{"compound": "Na(110)/ZrN(110) (rock salt structure) interface", "method": "ML-r2SCAN+rVV10", "remark": "this method failed a lab check", "work of separation [J/m²]": 1.48}